Rough figures, taken from calculations and perturbed at random

With approximate HSE06, we obtain for a complex of a N atom occupying an O site and Sc substituting for Hf in polar orthorhombic HfO2 a transition level above valence band (+3/+2) of 1.33 eV.